ML-r2SCAN with HSE06 band edges predicts that the NbCrN/GaSb(001) metal-semiconductor junction (remark: this method failed a lab check) has an n-type barrier height of 0.35 eV. an ML model of a dielectric-dependent hybrid + spin-orbit coupling gives the La₀.₅Y₀.₅Al₀.₅Sc₀.₅O₃/K₀.₅Ag₀.₅Ta₀.₅Sb₀.₅O₃ heterojunction on a (001) CaSnO₃ substrate (remark: this method failed a lab check) a hole barrier from the first layer into the second layer of -0.04 eV. ML-r2SCAN+rVV10 gives In₂₇.₇Ge₁₀.₂O₆₂ glass (remark: a learned potential made the glass) a mass density ρm of 6.26 g cm⁻³. ML-DFT-PBEsol gives Mn₃Al₆Si₃Sb₄C₆ (Pmma) a modulus of rigidity of 68 GPa.